All values below are estimates from a machine-learned model of what the named method would give, not calculations or measurements. Some random noise has been added.

The binding energy Eb (neutral defects, positive if bound) that ML-estimated HSE06 assigns to B on Hf's site next to interstitial Mo in monoclinic HfO2 (P21/c) is about 5.8 eV.
The value we adopt for the ML-estimated HSE06 binding energy (energy cost of separating the pair) for neutral pair from neutral constituents of interstitial Na next to interstitial Pt in wurtzite ZnO (P63mc) is about 1.5 eV.
Estimated binding energy (positive if they attract) (between neutral defects) for Pt on Zn's site next to interstitial C in zinc-blende ZnSe (F-43m) (ML-estimated HSE06): 3.4 eV.
Note on the $\mathrm{Mo_{Ga}}$-$\mathrm{Mo_{i}}$ complex in zincblende GaSb (F$\bar{4}$3m): binding energy (positive if they attract) (between neutral defects) with ML-estimated HSE06 is 2.08 eV.
The entry for the Be-Mo pair (Be_B–Moᵢ) in cubic BAs records the ML-estimated HSE06 binding energy (positive if they attract) (between neutral defects) as about 2.76 eV.
ML-estimated HSE06 | the Fe interstitial neighboring the Hf interstitial in tetragonal SrTiO3 | association energy (positive = bound) for neutral defects | 0.6 eV
If ML-estimated HSE06 is used for interstitial Mn next to interstitial Ti in 4H-SiC (P63mc), the resulting E_bind (neutral pair from neutral constituents, positive means attraction) is 1.5 eV.
ML-estimated HSE06 puts the binding energy of the complex (positive if bound) for neutral defects for Cr on Ga's site next to Mg on Ga's site in zinc-blende GaSb (F-43m) at 0.39 eV.
The binding energy (positive if they attract) (between neutral defects) that ML-estimated HSE06 assigns to a vacancy of O next to interstitial Pd in wurtzite ZnO (P63mc) is 2.6 eV.
Method: ML-estimated HSE06; property: binding energy for neutral defects (energy released on pairing); structure: Cl on N's site next to Mg on B's site in BN (F-43m); value: 5.3 eV.
